CuAg2AsS4 [Pmn2_1], C atom occupying an Ag lattice site; ML-r²SCAN+rVV10 with HSE06 band edges (remark: further charges may be stable); E(0/-) - E_VBM: 0.77 eV
YZnAsO [P4/nmm], C on As's site; ML-DD-RSH-CAM (remark: further charges may be stable); E(0/-) - E_VBM: 0.15 eV
RaSr2O6 [C2/c], Fe atom occupying a Ra lattice site; ML-r²SCAN+rVV10 with HSE06 band edges (remark: further charges may be stable); E(0/-) - E_VBM: 3.40 eV
Aurivillius-phase Nb2Bi2SrO9 [Cmc2_1], Pd atom occupying a Sr lattice site; ML-DD-RSH-CAM (remark: further charges may be stable); E(0/-) - E_VBM: 3.49 eV
Al2Ag2TeS3 [C2], Mg atom occupying an Al lattice site; ML-HSE (remark: further charges may be stable); E(0/-) - E_VBM: 0.28 eV
MgAlF5 [C2/c], F vacancy; ML-HSE (remark: further charges may be stable); E(0/-) - E_VBM: 8.11 eV
Y7ScN8 [Cm], Mn atom occupying a Sc lattice site; ML-r²SCAN with HSE06 band edges (remark: further charges may be stable); E(0/-) - E_VBM: 1.03 eV
C [Fd-3m], interstitial Al; ML-DD-RSH-CAM (remark: further charges may be stable); E(0/-) - E_VBM: 4.39 eV
Ce2TlK3S6 [C2/m], Mg atom occupying a Tl lattice site; ML-HSE (remark: further charges may be stable); E(0/-) - E_VBM: 1.55 eV
Li5Al8Ga2SnP13 [C222], Si on P's site; ML-r²SCAN with HSE06 band edges (remark: further charges may be stable); E(0/-) - E_VBM: 0.56 eV
NbLaO4 [C2/c], N atom occupying an O lattice site; ML-r²SCAN with HSE06 band edges (remark: further charges may be stable); E(0/-) - E_VBM: 1.89 eV
GaP [F-43m], P-on-Ga antisite; ML-HSE (remark: further charges may be stable); E(0/-) - E_VBM: 1.96 eV
HfOS [P2_13], Al atom occupying a Hf lattice site; ML-r²SCAN with HSE06 band edges (remark: further charges may be stable); E(0/-) - E_VBM: 0.64 eV
SrSeO3 [P21/m], Li on Sr's site; ML-HSE (remark: further charges may be stable); E(0/-) - E_VBM: 0.61 eV
GeSi26C27 [F-43m], B atom occupying a C lattice site; ML-r²SCAN with HSE06 band edges (remark: further charges may be stable); E(0/-) - E_VBM: 0.71 eV
Ge3N4 [P63/m], Ga on Ge's site; ML-HSE (remark: further charges may be stable); E(0/-) - E_VBM: 0.73 eV